# Properties predicted by machine learning (not calculations)

amorphous Nb2O5 gate dielectric on WS2 monolayer | ML-r²SCAN with hybrid band edges (remark: a learned potential made the glass; this method failed a lab check) | CBO (Nb2O5 relative to WS2): -0.10 eV
Y5Ge4 (010) surface (Cmce) | ML-DFT (r2SCAN) | work function φ: 2.95 eV